Within ML-r2SCAN+rVV10, the (10-14) rhombohedral Rh3Pb3Bi4 surface (R-3) is found to have a work function of 4.1 eV.
Within ML-r²SCAN, Al2O3 with a PtV overlayer (remark: a learned potential made the glass; this method failed a lab check) is found to have an effective work function of 4.5 eV.
Within ML-HSE, orthorhombic Ca2MnS4 (Pbam) is found to have an electronic permittivity of 8.
orthorhombic Y2Pd2Au (Pmn21) was studied in ML-r²SCAN, where its plasma frequency equals 3.3 eV.
Within ML-r2SCAN+rVV10, hexagonal ZnS(10-10) [4H polytype] deposited on Ga2AsP(100) [zincblende (110)] (remark: this method failed a lab check) is found to have a work of separation of 0.7 J/m².
Within ML-r²SCAN, monoclinic Hf3Ge2SiO12 (Cc) is found to have a predicted band gap of 5.0 eV.
Within ML-r²SCAN, the (001) tetragonal Ag4TeSe5 surface (I4/m) is found to have a surface energy of 0.3 J/m².
the (10-11) hexagonal PuIr3B2 surface (P6/mmm) was studied in ML-r²SCAN, where its adsorption energy of O by r2SCAN equals -1.5 eV.